Estimated by a model fitted to DFT

Ba$_3$SnO(110) grown on GaAs(110) by ML-predicted r2SCAN+rVV10 (remark: this method failed a lab check: work of separation) -> work per unit area to separate the interface into two free surfaces 1 J m⁻²
P63mc BeO(11-20) on P212121 BeO2H2(001) by ML-predicted r2SCAN+rVV10 -> work per unit area to separate the interface into two free surfaces 1.7 J m⁻²
Pd$_7$Se$_2$(001) grown on CoSi$_2$(110) by ML-predicted r2SCAN+rVV10 -> work per unit area to separate the interface into two free surfaces 3 J m⁻²
P63/mmc WB2(0001) on P4/mmm FePt(101) by ML-predicted r2SCAN+rVV10 -> work per unit area to separate the interface into two free surfaces 5 J m⁻²
SrPd$_5$(10$\bar{1}$0) grown on MgPSe$_3$(0001) by ML-predicted r2SCAN+rVV10 (remark: this method failed a lab check: work of separation) -> work per unit area to separate the interface into two free surfaces 1.1 J m⁻²
Zr$_2$Ni(110) grown on Sr$_3$P$_2$O$_8$(0001) by ML-predicted r2SCAN+rVV10 (remark: this method failed a lab check: work of separation) -> work per unit area to separate the interface into two free surfaces 1.5 J m⁻²
Cd(0001) grown on AlP(110) by ML-predicted r2SCAN+rVV10 (remark: this method failed a lab check: work of separation) -> work per unit area to separate the interface into two free surfaces 0.7 J m⁻²
TiSb$_2$(112) grown on SrHg(100) by ML-predicted r2SCAN+rVV10 -> work per unit area to separate the interface into two free surfaces 1.8 J m⁻²
R-3m CdCl2(0001) on Pm-3m Ca3PN(110) by ML-predicted r2SCAN+rVV10 -> work per unit area to separate the interface into two free surfaces 0.5 J m⁻²
Al(100) grown on V$_3$Sb(111) by ML-predicted r2SCAN+rVV10 -> work per unit area to separate the interface into two free surfaces 3.3 J m⁻²
MgAg(100) grown on InPO$_4$(011) by ML-predicted r2SCAN+rVV10 (remark: this method failed a lab check: work of separation) -> work per unit area to separate the interface into two free surfaces 2 J m⁻²
F-43m BeSe(111)A on P-31m InSiTe3(0001) by ML-predicted r2SCAN+rVV10 -> work per unit area to separate the interface into two free surfaces 0.4 J m⁻²
TiSe$_2$(0001) grown on CoSn$_2$(110) by ML-predicted r2SCAN+rVV10 -> work per unit area to separate the interface into two free surfaces 0.6 J m⁻²
GaSe(0001) (P6$_3$/mmc) grown on Ag$_3$AsS$_4$(010) by ML-predicted r2SCAN+rVV10 -> work per unit area to separate the interface into two free surfaces 0.3 J m⁻²
YbSi$_2$(11$\bar{2}$0) grown on Ta$_3$AlC$_2$(0001) by ML-predicted r2SCAN+rVV10 -> work per unit area to separate the interface into two free surfaces 3.4 J m⁻²
Ti$_2$Se(100) grown on GaAs(110) by ML-predicted r2SCAN+rVV10 (remark: this method failed a lab check: work of separation) -> work per unit area to separate the interface into two free surfaces 1.9 J m⁻²
AgMg(110) on Li-ended LiAlO2(101) (γ-LiAlO2 structure) by ML-predicted r2SCAN+rVV10 (remark: this method failed a lab check: a work of adhesion's change between two substrates) -> reversible work per unit area to separate the interface into two free surfaces 0.7 J m⁻²
VH$_2$(110) grown on LaPd$_3$(100) by ML-predicted r2SCAN+rVV10 -> work per unit area to separate the interface into two free surfaces 3 J m⁻²
V(110) grown on ZrTe(11$\bar{2}$0) by ML-predicted r2SCAN+rVV10 -> work per unit area to separate the interface into two free surfaces 2.8 J m⁻²
VRh$_3$(110) grown on InTaO$_4$(010) by ML-predicted r2SCAN+rVV10 (remark: this method failed a lab check: work of separation) -> work per unit area to separate the interface into two free surfaces 2.5 J m⁻²
YPt$_2$(111) grown on KO(010) by ML-predicted r2SCAN+rVV10 (remark: this method failed a lab check: work of separation) -> work per unit area to separate the interface into two free surfaces 1.4 J m⁻²
Im-3m Fe(100) on P6/mmm NdGa2(10-11) by ML-predicted r2SCAN+rVV10 -> work per unit area to separate the interface into two free surfaces 3.1 J m⁻²
TiRu(110) grown on BaSnO$_3$(110) by ML-predicted r2SCAN+rVV10 (remark: this method failed a lab check: work of separation) -> work per unit area to separate the interface into two free surfaces 3.2 J m⁻²
PdCoO$_2$(01$\bar{1}$2) grown on HfRu(100) by ML-predicted r2SCAN+rVV10 -> work per unit area to separate the interface into two free surfaces 4.5 J m⁻²